Formula, Symmetry, Case, Functional, Result
Ca2LaAg18P6, #123, -, ML-r²SCAN, shear elastic modulus 29 GPa
La6Ga2C, #14, (110) surface, ML-r²SCAN, surface energy per unit area 0.8 J/m²
Ca9Sn3O2, #164, "(01-12) surface, from the bulk band edges", ML-HSE, E_vac − E_VBM 2.1 eV
Cs7NaMgP2Pb9, #149, temperature: 300, ML-r²SCAN, "κ_L (avg., isotopically pure, 300 K, r2SCAN-BTE) 0.24 W/(m K)"